{"compound": "amorphous SiO2/HfO2 with a mixed-oxide dipole layer (75% Sn, 25% Ho)", "method": "ML-DFT (r2SCAN)", "remark": "a learned potential made the glass; this method failed a lab check; the HfO2 is largely crystalline", "ΔVt [V]": -0.090}
{"compound": "La3Ir2Cu", "space_group": "Pnma", "system": "(010) surface", "method": "ML-DFT (r2SCAN)", "E_vac − EF [eV]": 2.77}
{"compound": "β-Al0.5In0.25Ga1.25O3/β-(AlxGa1−x)2O3 (x = 0.75) interface grown on β-Al0.5In0.25Ga1.25O3(010)", "method": "an ML model of a dielectric-dependent hybrid + spin-orbit coupling", "remark": "this method failed a lab check", "valence-band edge of β-Al0.5In0.25Ga1.25O3 above that of β-Al1.5Ga0.5O3 [eV]": 0.24}
{"compound": "Ir2GeGa", "space_group": "#225", "method": "ML-DFT (r2SCAN)", "G-modulus [GPa]": 29.6}
{"compound": "GaSe2", "space_group": "#2", "method": "ML-r²SCAN+rVV10, without spin-orbit coupling, over all directions", "effective mass of electrons [m_e]": 0.32}
{"compound": "Ir(111) bonded to MgCO3(10−14)", "method": "ML-r²SCAN+rVV10 with HSE06 band edges", "Schottky barrier to the conduction band [eV]": 3.35}
{"compound": "HgAg2SiSe4(001) surface", "space_group": "#1", "method": "ML-r²SCAN+rVV10", "ionisation energy [eV]": 5.48}
{"compound": "Zr2CuSiRu4", "space_group": "#123", "method": "ML-DFT (r2SCAN)", "intraband plasma frequency [eV]": 4.11}
{"compound": "AgNbO3/K0.5Na0.5TaO3 on Ba0.5Pb0.5SnO3(001)", "method": "an ML model of a dielectric-dependent hybrid + spin-orbit coupling", "remark": "this method failed a lab check", "valence-band edge of AgNbO3 above that of K0.5Na0.5TaO3 [eV]": 0.62}
{"compound": "hexagonal Nb4AlC3(0001) on a cubic PbSe(100) substrate", "method": "ML-r²SCAN+rVV10", "remark": "this method failed a lab check", "ideal work of separation (W_sep) [J m-2]": 2.53}
{"compound": "Sr5Ge3", "space_group": "P63/mcm", "method": "ML-DFT (r2SCAN)", "intraband plasma frequency [eV]": 1.45}
{"compound": "GaAgSb4", "space_group": "#10", "method": "ML-r²SCAN+rVV10", "intraband plasma frequency [eV]": 5.52}
{"compound": "tetragonal CuAlS2(110) on a cubic ZnGa2O4(110) substrate", "method": "ML-r²SCAN+rVV10", "remark": "this method failed a lab check", "ideal work of separation (W_sep) [J m-2]": 1.50}
{"compound": "MnPdCu6", "space_group": "P-6m2", "method": "ML-DFT (r2SCAN)", "intraband plasma frequency [eV]": 5.09}
{"compound": "body-centered cubic arsenic", "system": "dilute solid solution of gold", "method": "ML-DFT (r2SCAN)", "dissolution energy from the elemental solute [eV]": 0.07}
{"compound": "CuY2N", "space_group": "#63", "method": "ML-DFT (r2SCAN)", "compression modulus [GPa]": 101}
{"compound": "Hf15Ti16Pd3N32", "space_group": "R3", "system": "neutral N vacancy, N-rich", "method": "ML-DFT (r2SCAN)", "formation energy [eV]": 0.63}
{"compound": "K(110) bonded to corundum-structured Al2O3(0001)", "method": "ML-r²SCAN+rVV10 with HSE06 band edges", "Schottky barrier to the conduction band [eV]": 2.90}
{"compound": "BiScY6Se6S6", "space_group": "#148", "system": "Y_Sc", "method": "ML-r²SCAN with HSE06 band edges", "remark": "further charges may be stable", "acceptor level (0/-) above Ev [eV]": 2.56}
{"compound": "In5SiB2", "space_group": "#140", "system": "pair of B_Si and Si_B antisite defects, charge: 0", "method": "ML-DFT (r2SCAN)", "formation energy of a close antisite pair [eV]": 1.37}
{"compound": "amorphous As8Ge9Si6Te77", "method": "an ML model of a learned potential", "density ρ [g/cc]": 5.27}
{"compound": "trifluorophosphine", "space_group": "#33", "method": "ML-r²SCAN+rVV10", "estimated band gap [eV]": 5.92}
{"compound": "CuY2P", "space_group": "#38", "method": "an ML model of the bands' velocities (r²SCAN, with PBEsol's spin-orbit correction)", "unscreened plasma frequency ωp from the r²SCAN functional [eV]": 2.93}
{"compound": "SrCs2H4", "space_group": "#139", "method": "ML-DFT (r2SCAN)", "G-modulus [GPa]": 9.6}